Surrogate-model predictions

formula, case, theory, remark, transition level above valence band (+1/0) [eV]
4H-SiC, B_C-Sb_Si, estimated HSE, shallow levels aren't counted, 0.17